1. Ba2MgO3 in C2/c: ML-r2SCAN directionally averaged lattice thermal conductivity κl at 300 K for a monoisotopic composition (Peierls–Boltzmann equation, r2SCAN) 2.02 W/m-K
2. ordered CdTe0.25S0.75 in P-4m2: ML-r2SCAN (remark: without LO-TO splitting) highest phonon wavenumber at q = 0 (without LO–TO splitting) 280 cm⁻¹
3. Sr5LaSb6 in C2/m: ML-r2SCAN+rVV10 unscreened plasma frequency 2.41 eV
4. Ti4NbC3N2 in Immm, (150) surface: ML-r2SCAN E_surf 1.65 J/m2
5. Cs3RbCa2Br8 (211) in P4/n: ML-r2SCAN E_vac − E_VBM 6.10 eV
6. Pm-3m Na3OCl(110) on Fm-3m TmN(100): ML-r2SCAN+rVV10 (remark: this method failed a lab check) W_sep 0.70 J/m2
7. PbAg2SiS4 in P3221: ML-r2SCAN+rVV10 estimated energy gap 1.83 eV
8. Mg2BeZn2Te5 in C2, temperature: 300: ML-r2SCAN+rVV10 directionally averaged lattice thermal conductivity κl at 300 K for a monoisotopic composition (Peierls–Boltzmann equation, r2SCAN) 10.8 W/m-K